Estimates, from a fitted model

TaSCl exhibits an ML-estimated highest phonon frequency ω_max of 461 cm⁻¹.
Rb1.996Na0.004O2 exhibits an ML-estimated highest phonon frequency ω_max of 793 cm⁻¹.
CoCaF4 exhibits an ML-estimated highest phonon frequency ω_max of 501 cm⁻¹.
Al0.08Cl0.92 exhibits an ML-estimated highest phonon frequency ω_max of 549 cm⁻¹.